Predictions of a model fitted to DFT for known or invented materials (not calculations):

an ML model of a dielectric-dependent hybrid + spin-orbit coupling run on KNb0.25Ta0.75O3/BiIn0.75Sc0.25O3 heterojunction grown on LaAl0.25Sc0.75O3(001) (remark: this method failed a lab check) finished: conduction-band offset (BiSc0.25In0.75O3 minus KTa0.75Nb0.25O3) = 1.0 eV
an ML model of a dielectric-dependent hybrid + spin-orbit coupling run on β-AlGa0.5In0.5O3/β-Al1.25In0.5Ga0.25O3 heterojunction grown on β-In0.25Ga1.75O3(−201) (remark: this method failed a lab check) finished: conduction-band offset (β-Al1.25In0.5Ga0.25O3 minus β-AlIn0.5Ga0.5O3) = 0.3 eV
an ML model of a dielectric-dependent hybrid + spin-orbit coupling run on BiLuO3/LaScO3 heterojunction grown on LaInO3(001) (remark: this method failed a lab check) finished: conduction-band offset (LaScO3 minus BiLuO3) = 1.6 eV
an ML model of a dielectric-dependent hybrid + spin-orbit coupling run on BaTi0.75Sn0.25O3/Ca0.5Pb0.5Hf0.25Ge0.75O3 heterojunction grown on PrScO3(001) (remark: this method failed a lab check) finished: conduction-band offset (Ca0.5Pb0.5Hf0.25Ge0.75O3 minus BaSn0.25Ti0.75O3) = 0.9 eV
an ML model of a dielectric-dependent hybrid + spin-orbit coupling run on β-Ga1.25Al0.75O3/β-Ga0.75Al1.25O3 heterojunction grown on β-Al0.5Ga1.5O3(−201) (remark: this method failed a lab check) finished: conduction-band offset (β-Al1.25Ga0.75O3 minus β-Al0.75Ga1.25O3) = 0.5 eV
an ML model of a dielectric-dependent hybrid + spin-orbit coupling run on PbHfO3/SrHfO3 heterojunction grown on SrZr0.75Sn0.25O3(001) (remark: this method failed a lab check) finished: conduction-band offset (SrHfO3 minus PbHfO3) = 1.8 eV
an ML model of a dielectric-dependent hybrid + spin-orbit coupling run on PbSnO3/SrSn0.5Hf0.5O3 heterojunction grown on Ba0.5Pb0.5TiO3(001) (remark: this method failed a lab check) finished: conduction-band offset (SrHf0.5Sn0.5O3 minus PbSnO3) = 2.7 eV
an ML model of a dielectric-dependent hybrid + spin-orbit coupling run on AgNbO3/Na0.5K0.5SbO3 heterojunction grown on Sr0.5Pb0.5Zr0.25Sn0.75O3(001) (remark: this method failed a lab check) finished: conduction-band offset (K0.5Na0.5SbO3 minus AgNbO3) = -1.4 eV
an ML model of a dielectric-dependent hybrid + spin-orbit coupling run on β-Ga0.5Al1.5O3/β-Ga1.75In0.25O3 heterojunction grown on β-In0.25Ga1.75O3(−201) (remark: this method failed a lab check) finished: conduction-band offset (β-In0.25Ga1.75O3 minus β-Al1.5Ga0.5O3) = -1.2 eV
an ML model of a dielectric-dependent hybrid + spin-orbit coupling run on β-Al0.25In0.5Ga1.25O3/β-Al1.25In0.25Ga0.5O3 heterojunction grown on β-In0.5Ga1.5O3(001) (remark: this method failed a lab check) finished: conduction-band offset (β-Al1.25In0.25Ga0.5O3 minus β-Al0.25In0.5Ga1.25O3) = 0.7 eV
an ML model of a dielectric-dependent hybrid + spin-orbit coupling run on Na0.5K0.5TaO3/BaSnO3 heterojunction grown on CaHf0.75Ti0.25O3(001) (remark: this method failed a lab check) finished: conduction-band offset (BaSnO3 minus K0.5Na0.5TaO3) = -0.6 eV
an ML model of a dielectric-dependent hybrid + spin-orbit coupling run on NaTaO3/SrSn0.75Ti0.25O3 on YAl0.25Lu0.75O3(001) (remark: this method failed a lab check) finished: conduction-band offset (SrSn0.75Ti0.25O3 minus NaTaO3) = 0.8 eV
an ML model of a dielectric-dependent hybrid + spin-orbit coupling run on NaNbO3/Pb0.5Ca0.5SnO3 heterojunction grown on KTa0.25Nb0.75O3(001) (remark: this method failed a lab check) finished: conduction-band offset (Ca0.5Pb0.5SnO3 minus NaNbO3) = 0.9 eV
an ML model of a dielectric-dependent hybrid + spin-orbit coupling run on Sr0.5Ba0.5HfO3/AgNbO3 heterojunction grown on Sr0.5Pb0.5SnO3(001) (remark: this method failed a lab check) finished: conduction-band offset (AgNbO3 minus Ba0.5Sr0.5HfO3) = -2.6 eV
an ML model of a dielectric-dependent hybrid + spin-orbit coupling run on KNbO3/Ca0.5Ba0.5HfO3 heterojunction grown on SrHfO3(001) (remark: this method failed a lab check) finished: conduction-band offset (Ba0.5Ca0.5HfO3 minus KNbO3) = 2.7 eV
an ML model of a dielectric-dependent hybrid + spin-orbit coupling run on La0.5Y0.5Al0.75In0.25O3/KTaO3 heterojunction grown on BaTiO3(001) (remark: this method failed a lab check) finished: conduction-band offset (KTaO3 minus La0.5Y0.5Al0.75In0.25O3) = -2.8 eV